Provenance: each value below was estimated by a machine-learned model emulating the named method, and none was calculated or measured. Some random noise has been added.

At the ML-predicted r2SCAN level, the segregation energy per atom (most stable interface position minus a position inside the semiconductor) for interstitial N at an interface site in the ZrAg/Si(001) stack (remark: an idealized interface) is -2.80 eV.
We consider La on Si(001) with an extra Hf atom between lattice sites at the interface (remark: an idealized interface), for which the ML-predicted r2SCAN bulk-to-interface segregation energy is -1.5 eV.
[ML-predicted r2SCAN] The best-site segregation energy for interstitial Ti placed at the CaGe2 (CaSi2 type)-on-Si(111) interface (remark: an idealized interface) is -0.20 eV.
With exchange and correlation described by ML-predicted r2SCAN, the segregation energy (energy change on moving the dopant from inside the semiconductor to its most stable interface site) for an extra F atom between lattice sites located at the Si(001)/Nb boundary (remark: an idealized interface) is -1.1 eV.
